Estimates for ideal, clean interfaces

SrSnO3(101)/Cs2TeBr6(100) by ML-r2SCAN+rVV10 -> ideal work of separation 0.28 J m⁻²
A15 W(110)/NbSb2(10-1) by ML-r2SCAN+rVV10 -> ideal work of separation 2.59 J m⁻²